# Surrogate-model predictions for real and hypothetical materials (not simulated directly)

At the ML-r2SCAN, quasi-harmonic to first order level, cubic HfNi2 in Fd-3m shows a mean linear thermal expansion at 300 K by r2SCAN of 9.8 10⁻⁶/K.
At the ML-r2SCAN, quasi-harmonic to first order level, MgCa2BeO4 in I-42m shows a mean linear thermal expansion at 300 K by r2SCAN of 9.6 10⁻⁶/K.
At the ML-r²SCAN level, Zr2Ge3Si in C2221 shows a mean linear thermal expansion at 300 K of 11.0 ppm/K.
At the ML-r2SCAN, quasi-harmonic to first order level, monoclinic BiSb3O9 in P2_1/m shows a mean linear thermal expansion at 300 K by r2SCAN of 5.1 10⁻⁶/K.
At the ML-r2SCAN, quasi-harmonic to first order level, tetragonal NiCe4As4 in I4/mmm shows a mean linear thermal expansion at 300 K by r2SCAN of 11.0 10⁻⁶/K.
According to ML-r2SCAN, quasi-harmonic to first order, tetragonal AgInAsO5 in I4/mmm has a mean linear thermal expansion at 300 K by r2SCAN of 6.9 10⁻⁶/K.
At the ML-r²SCAN level, Nd2Ti4Ge3O17 in C2 shows a mean linear thermal expansion at 300 K of 5.4 ppm/K.
At the ML-r2SCAN, quasi-harmonic to first order level, monoclinic NaC2N3 in P2/c shows a mean linear thermal expansion at 300 K by r2SCAN of 33.4 10⁻⁶/K.
At the ML-r²SCAN level, AlGaAg2C4O12 in R-3 shows a mean linear thermal expansion at 300 K of 10.0 ppm/K.
At the ML-r2SCAN, quasi-harmonic to first order level, orthorhombic GaNb3O9 in Pmma shows a mean linear thermal expansion at 300 K by r2SCAN of 4.8 10⁻⁶/K.
According to ML-r2SCAN, quasi-harmonic to first order, monoclinic U2V2N3 in C2/m has a mean linear thermal expansion at 300 K by r2SCAN of 6.8 10⁻⁶/K.
At the ML-r2SCAN, quasi-harmonic to first order level, spinel Ti3N4 shows a mean linear thermal expansion at 300 K by r2SCAN of 10.5 10⁻⁶/K.
At the ML-r2SCAN, quasi-harmonic to first order level, orthorhombic Co2ZnGa in Amm2 shows a mean linear thermal expansion at 300 K by r2SCAN of 14.3 10⁻⁶/K.
At the ML-r2SCAN, quasi-harmonic to first order level, GaHf3Pt2 in P63/mmc shows a mean linear thermal expansion at 300 K by r2SCAN of 9.1 10⁻⁶/K.
At the ML-r2SCAN, quasi-harmonic to first order level, orthorhombic Y2NiAg in Amm2 shows a mean linear thermal expansion at 300 K by r2SCAN of 12.7 10⁻⁶/K.
According to ML-r2SCAN, quasi-harmonic to first order, orthorhombic LiAlGa2Si4O13 in Fdd2 has a mean linear thermal expansion at 300 K by r2SCAN of 3.6 10⁻⁶/K.
At the ML-r2SCAN, quasi-harmonic to first order level, tetragonal MnFe2Rh3 in P4/mmm shows a mean linear thermal expansion at 300 K by r2SCAN of 9.2 10⁻⁶/K.
According to ML-r2SCAN, quasi-harmonic to first order, triclinic BaCaHf2V3RhO15 in P-1 has a mean linear thermal expansion at 300 K by r2SCAN of 6.2 10⁻⁶/K.
According to ML-r2SCAN+rVV10, quasi-harmonic to first order, rhombohedral TiAuP in R-3m has a mean linear thermal expansion at 300 K by r2SCAN of 12.9 10⁻⁶/K.
According to ML-r2SCAN, quasi-harmonic to first order, cubic La2AuZn in Fm-3m has a mean linear thermal expansion at 300 K by r2SCAN of 15.0 10⁻⁶/K.
At the ML-r2SCAN, quasi-harmonic to first order level, monoclinic Ag3GeP7 in P2_1/m shows a mean linear thermal expansion at 300 K by r2SCAN of 9.9 10⁻⁶/K.
At the ML-r2SCAN, quasi-harmonic to first order level, monoclinic Al3In3Ga4Se7S6 in P2_1/m shows a mean linear thermal expansion at 300 K by r2SCAN of 11.1 10⁻⁶/K.
At the ML-r²SCAN level, monoclinic Mo2B2O9 in P2_1/c shows a mean linear thermal expansion at 300 K of 12.7 ppm/K.
According to ML-r2SCAN, quasi-harmonic to first order, rhombohedral Mg4ZnAs2 in R-3m has a mean linear thermal expansion at 300 K by r2SCAN of 20.3 10⁻⁶/K.
According to ML-r²SCAN, trigonal Ti4Co4Se3S in P-3m1 has a mean linear thermal expansion at 300 K of 11.4 ppm/K.
At the ML-r2SCAN, quasi-harmonic to first order level, RaO in Fm-3m shows a mean linear thermal expansion at 300 K by r2SCAN of 15.6 10⁻⁶/K.
At the ML-r2SCAN, quasi-harmonic to first order level, orthorhombic Gd7LuCo16Ni14B9 in Pnma shows a mean linear thermal expansion at 300 K by r2SCAN of 10.4 10⁻⁶/K.
According to ML-r2SCAN, quasi-harmonic to first order, Na5Sr12Li5Zn14 in P-3m1 has a mean linear thermal expansion at 300 K by r2SCAN of 25.4 10⁻⁶/K.
According to ML-r²SCAN, thoreaulite (SnTa2O6) has a mean linear thermal expansion at 300 K of 4.7 ppm/K.
According to ML-r2SCAN, quasi-harmonic to first order, trigonal FeGaWO6 in P-31c has a mean linear thermal expansion at 300 K by r2SCAN of 8.0 10⁻⁶/K.
At the ML-r²SCAN level, tetragonal Cr7Ga2Ni7C8 in P4/mcc shows a mean linear thermal expansion at 300 K of 8.9 ppm/K.
According to ML-r2SCAN, quasi-harmonic to first order, cubic Ba2NiH6 in Fm-3m has a mean linear thermal expansion at 300 K by r2SCAN of 19.9 10⁻⁶/K.